Neural-network predictions (not first-principles results).

Crystal  Method  Interfacial energy σ [J/m^2]
Nb3Ir on AlN(0001)  ML-r2SCAN meta-GGA  2.5
VPt/Si(110) Schottky junction, with Sn segregated at the interface  ML-r2SCAN meta-GGA  0.4
FeB4/GaSb(110) Schottky junction  ML-r2SCAN meta-GGA  1.5
ZrSi2/AlN(10-10) Schottky junction  ML-r2SCAN meta-GGA  1.8
Zr2Pd/Ge(110) Schottky junction  ML-r2SCAN meta-GGA  -0.4
V3Sn on diamond(110)  ML-r2SCAN meta-GGA  2.9
W2B on O-terminated diamond(001)  ML-r2SCAN meta-GGA  -1.0
HfRh3/AlGaAs2(110) Schottky junction  ML-r2SCAN meta-GGA  0.3
TiC on Si(111)  ML-r2SCAN meta-GGA  0.8
CuSe2/AlN(10-10) Schottky junction  ML-r2SCAN meta-GGA  1.7
ZrC on Si(110), with segregated O  ML-r2SCAN meta-GGA  -0.5
LaGa2/InAlP2(001) Schottky junction  ML-r2SCAN meta-GGA  -0.3